Surrogate-model predictions for real and hypothetical materials:

formula	space group	method	result
WZn₂O₅	No. 15	ML-DFT-r2SCAN	electronic permittivity 4.9
SnTiMg₃O₇	No. 43	ML-DFT-HSE06	electronic permittivity 3.7
TiHfBaO₅	No. 63	ML-DFT-r2SCAN	electronic permittivity 4.4
CoO2	C2/m	ML-DFT-HSE06	electronic permittivity 8
Sr₃SeS₂	No. 164	ML-DFT-HSE06	electronic permittivity 4.4
Cs₂Li₂SiMo₃S₁₃	No. 2	ML-DFT-HSE06	electronic permittivity 4.5
InYBaTe₄	No. 82	ML-DFT-r2SCAN	electronic permittivity by r2SCAN 7.8
zinc metaborate	No. 62	ML-DFT-HSE06	electronic permittivity 3.0
W₂Ti₂Ca₈Cs₂O₁₇	No. 18	ML-DFT-HSE06	electronic permittivity 3.8
Sc₁₃La₃O₂₄	No. 1	ML-DFT-HSE06	electronic permittivity 4.0
Sr2V(BO3)2	C2/m	ML-r2SCAN+U and HSE06	electronic permittivity 3.2
AlPrBaO₄	No. 19	ML-DFT-HSE06	electronic permittivity 3.7
BIn4Sb5	Imm2	ML-HSEsol	electronic permittivity 14
MgNaRbCl₄	No. 62	ML-DFT-r2SCAN	electronic permittivity by r2SCAN 2.3
Te4As2S3	P42	ML-DFT-HSE06	electronic permittivity 12
AgZnS₂O₈	No. 12	ML-DFT-HSE06	electronic permittivity 3.8
NaU6Cu10O29	R3	ML-DFT-HSE06	electronic permittivity 5.3
AlAgS2	P21/c	ML-r2SCAN and PBEsol+U	electronic permittivity 5.7
Ca₂TeIrPtO₈	No. 2	ML-DFT-r2SCAN	electronic permittivity 6.1
Hf2CoRhBi2	Pm	ML-DFT-r2SCAN	electronic permittivity 19
FeCuBaF₇	No. 9	ML-r2SCAN+U and HSE06	electronic permittivity 2.5
Cd₂GeSe₄	No. 82	ML-HSE06, on the structure from r2SCANh	electronic permittivity in HSE06 6.6
SnYCl₇	No. 14	ML-DFT-HSE06	electronic permittivity 3.0
PaPbF₆	No. 225	ML-DFT-HSE06	electronic permittivity 2.1
Mn₃O₂Cl₄	No. 136	ML-r2SCAN+U and HSE06	electronic permittivity 3.8
In₂BaP₂	No. 14	ML-DFT-r2SCAN	electronic permittivity by r2SCAN 11
MoAl₂Sr₃O₉	No. 164	ML-DFT-HSE06	electronic permittivity 4.2
VBaNa₂F₇	No. 1	ML-DFT-HSE06	electronic permittivity 2.1
RhAg₂F₅	No. 63	ML-DFT-HSE06	electronic permittivity 2.9
Ti₂MgBaO₆	No. 156	ML-r2SCANh	electronic permittivity 4.5
KAlO2	P-4m2	ML-DFT-r2SCAN	electronic permittivity by r2SCAN 2.6
BiSbF₈	No. 11	ML-DFT-HSE06	electronic permittivity 2.4